To the reader: each result here is what a machine-learned model estimates the named functional would give, not a calculation or measurement. Some random noise has been added.

If ML-r2SCAN is used for an interface between ErSi and SiGe(001) containing substitutional Ga (remark: an idealized interface), the resulting bulk-to-interface segregation energy is -0.41 eV.
According to ML-r2SCAN, the interfacial segregation energy (energy at the preferred interface site, taking the semiconductor interior as zero) for the Ag_i defect sitting between the TiPt8 film and the Si(110) surface (remark: an idealized interface) equals about -2.2 eV.
ML-r2SCAN puts the energy of segregation (dopant at the optimal interface site minus dopant in the semiconductor) for substitutional Al at the interface of Si(001) with an overlayer of CuTe (relaxed from COD 1526237) (remark: an idealized interface) at -1.5 eV.
Entry for substitutional C at the interface between amorphous Y2O3 and Si(001) (remark: an idealized interface; a learned potential made the glass): ML-r2SCAN segregation energy (dopant energy at the best interface site minus that inside the semiconductor) = about -1.09 eV.
With the ML-r2SCAN functional, the interface segregation energy (lowest-energy interface site minus semiconductor bulk site) for an interface between WIr (relaxed from COD 1523681) and SiGe(001) containing substitutional Ga on the Si site (remark: an idealized interface) works out to -0.7 eV.
In this work, the segregation energy (energy change on moving the dopant from inside the semiconductor to its most stable interface site) for one Se atom in place of a host Si atom at an interface site in the Ti2In5/Si(001) stack (remark: an idealized interface) at the ML-r2SCAN level is about -2.4 eV.
ML-r2SCAN puts the segregation energy per atom (most stable interface position minus a position inside the semiconductor) for the Be (hcp)/Ge(111) heterointerface hosting interstitial Cl (remark: an idealized interface) at -0.5 eV.
The predicted interfacial segregation energy (energy at the preferred interface site, taking the semiconductor interior as zero) for a single Ni interstitial sitting between the LaGe (relaxed from COD 7222537) film and the Si(111) surface (remark: an idealized interface), using ML-r2SCAN, is -1.3 eV.
For one Cl atom in an interstitial position placed at the ScGe (CrB type)-on-Si(001) interface (remark: an idealized interface), the ML-r2SCAN segregation energy (energy change on moving the dopant from inside the semiconductor to its most stable interface site) is -4.2 eV.
